Rough figures, taken from calculations and perturbed at random

- InGaZnO4 (P2/m), Mg on Zn's site next to Si on Ga's site, an ordered alloy: approximate HSE06 hybrid DFT E_b for neutral defects (positive means attraction) 0.11 eV
- α-Al2O3 (R-3c), (Y_Al–Va_Al) defect complex: approximate HSE06 hybrid DFT (remark: Y_Al–v_Al(+1) can rearrange into a lower defect; the host may rearrange around Y_Al–v_Al(+1); Y_Al–v_Al can rearrange into a lower defect) donor ionization energy (0/+) 7.32 eV
- GaN, (O_N–H_i) defect complex: approximate HSE06 hybrid DFT E_b for neutral defects (positive means attraction) 1.73 eV
- cubic Sc2O3 (Ia-3), vacancy of Sc next to interstitial H: approximate HSE06 hybrid DFT E_b for Va_Sc⁻ + H_i⁺ -> (Va_Sc-H_i)⁰ (positive means attraction) 1.83 eV
- β-Si3N4, (C_Si–P_Si) defect complex: approximate HSE06 hybrid DFT acceptor ionization energy (-/0) 4.32 eV
- AlN, (Hf_Al–Si_Al) defect complex: approximate HSE06 hybrid DFT E_b for Hf_Al⁰ + Si_Al⁺ -> (Hf_Al-Si_Al)⁺ (positive means attraction) -0.1 eV
- Si2N2O (Cmc2_1), (C_N–P_Si) defect complex: approximate HSE06 hybrid DFT donor level (0/+) above E_v 1.31 eV
- α-quartz SiO2 (P3221), S on O's site next to interstitial Na: approximate HSE06 hybrid DFT E_b for neutral defects (positive means attraction) 0.09 eV
- 4H-SiC (P6_3mc), (C_i–C_i) defect complex: approximate HSE06 hybrid DFT E_b for C_i⁰ + C_i⁺ -> (C_i-C_i)⁺ (positive means attraction) 4.18 eV
- Si, (N_Si–O_i) defect complex: approximate HSE06 hybrid DFT E_b for neutral defects (positive means attraction) 1.16 eV
- GaAs, (Va_As–Va_Ga) defect complex: approximate HSE06 hybrid DFT (remark: v_As can rearrange into a lower defect; v_Ga can rearrange into a lower defect) E_b for neutral defects (positive means attraction) 3.45 eV
- baddeleyite-type HfO2, (In_Hf–Mg_Hf) defect complex: approximate HSE06 hybrid DFT E_b for E_F = E_v + E_g/2 (positive means attraction) -0.75 eV